intermetallic La₄Sn (Imma) by ML-r²SCAN -> interband ε2 (5 eV) 5.71
Au₂Co₂P (gold cobalt phosphide) (P4/mbm) by ML-r²SCAN -> mean interband ε2 from 800 to 2500 nm 35.2
As₂MnO₈Pt (I4̄m2) by ML-r²SCAN+U -> longitudinal sound speed 5.79 km/s
AlGaP (50% Al)/GaAsP (6.25% P) interface grown on Ge(110) by ML-HSE06 + SOC -> estimated first layer's gap 1.93 eV